Crystal & Symmetry & System & Functional & Remark & Result \\
\hline
tetragonal In$_{3}$AgP$_{2}$O$_{2}$(113) surface & #115 & from the bulk band edges & ML-HSE06 hybrid DFT & - & E$_{vac}$ − E$_{VBM}$ 5.52 eV \\
K3TlCe2S6 & C2/m & - & ML-r2SCAN+rVV10 & - & formation enthalpy -1.70 eV/atom \\
junction between GaSb and InAlN (In content 25%), pseudomorphic on GaN(0001) & - & - & ML-HSE06 with spin–orbit coupling & this method failed a lab check & conduction-band edge of In$_{0.25}$Al$_{0.75}$N above that of GaSb 0.21 eV \\
MgZn2Si4Ag3 & Immm & (100) surface & ML-r2SCAN meta-GGA & - & electron work function 4.39 eV \\
hexagonal manganese cobalt arsenide MnCoAs(21-31) surface & #189 & - & ML-r2SCAN meta-GGA & - & surface energy 1.17 J/m2 \\
tetragonal yttrium aluminum phosphide YAlP$_{2}$ & #115 & yttrium-on-aluminum antisite, in the growth regime where the defect forms most readily & ML-r2SCAN with HSE06 band edges & further charges may be stable & formation energy for E$_{F}$ in the middle of the band gap 1.08 eV \\
orthorhombic Sr$_{3}$GeO & #74 & strontium interstitial migration, ion charge: 2, path: the easiest & ML-HSE06 on a learned potential's paths & - & activation energy for migration 0.13 eV \\
tetragonal barium iron chromium oxide Ba$_{2}$FeCrO$_{5}$(100) surface & #129 & - & an ML model of the study of adsorption in HSE06 (starting from r2SCAN's structures) & - & ΔE_Cl* (HSE06) -1.49 eV \\